Estimates for ideal, clean interfaces

surrogate r²SCAN+rVV10 predicts that NbAs(001) grown on Na₃OCl(100) (remark: this method failed a lab check: work of separation) has an interface separation energy of 1.92 J/m^2.
surrogate r²SCAN+rVV10 gives MnPt(110) grown on Cu₃Al(100) an interface separation energy of 3.38 J/m^2.